| compound | symmetry | system | theory | result |
|---|---|---|---|---|
| NbSi10W4(310) slab | I4/m | - | an ML model of the study of adsorption in HSE06+D4 (starting from r2SCAN's structures) | energy of adsorption of chlorine from D4-corrected HSE06 -1.61 eV |
| Co2HfLa2P6Y(301) slab | Im-3 | - | an ML model of the study of adsorption in HSE06 (starting from r2SCAN's structures) | H adsorption energy (HSE06) -0.66 eV |
| B6Ge4NaSi3(103) slab | Imma | - | ML-RPBE | RPBE adsorption energy of O -1.22 eV |
| NaLuGeO4 | Pnma | (201) surface | an ML model of the study of adsorption in HSE06 (starting from r2SCAN's structures) | S adsorption energy (HSE06) 0.52 eV |
| RhSn3(001) slab | Pnma | - | ML-r2SCAN meta-GGA | E_ads(N) from r2SCAN 1.21 eV |
| Ba3PdO | C2/c | (001) surface | ML-RPBE | OOH adsorption energy using the revised PBE functional of Hammer, Hansen and Nørskov 1.52 eV |
| Co2IrZr2(011) slab | Immm | - | an ML model of the study of adsorption in HSE06 (starting from r2SCAN's structures) | S adsorption energy (HSE06) -3.10 eV |
| TlZrSb2 | P-3m1 | (01-12) surface | ML-RPBE | RPBE adsorption energy of H 0.07 eV |
| CdCoInO4(110) slab | Imma | - | an ML model of the study of adsorption in HSE06+D4 (starting from r2SCAN's structures) | E_ads of CO (HSE06+D4) -1.24 eV |
| B4NiTm(021) slab | Pbam | - | ML-r2SCAN meta-GGA | E_ads(O) from r2SCAN -2.02 eV |
| Ag2Se2Tl(101) slab | I4/mmm | - | ML-RPBE | RPBE adsorption energy of C 4.41 eV |
| LiGaS2 | I-42d | (110) surface | ML-RPBE | CO adsorption energy using the revised PBE functional of Hammer, Hansen and Nørskov -0.22 eV |
| V2AsSe | P21/m | (10-1) surface | ML-RPBE | RPBE adsorption energy of O -0.11 eV |
| FeIr3(112) slab | I4/mmm | - | ML-r2SCAN meta-GGA | r2SCAN E_ad(H2O) -0.66 eV |
| In2Ir3Mg(110) slab | P4/mmm | - | ML-BEEF-vdW, on RPBE's structures | adsorption energy ΔE_ads of CO calculated with the BEEF-vdW functional -2.32 eV |
| Nb3Te8(10-11) slab | R-3 | - | ML-RPBE | RPBE adsorption energy of S 0.14 eV |